Estimates from a network trained on simulations for known or invented materials.

- Pr5C2Br9 [P21/c]: ML-r2SCAN+rVV10 (remark: without LO-TO splitting) highest zone-center phonon 1144 cm-1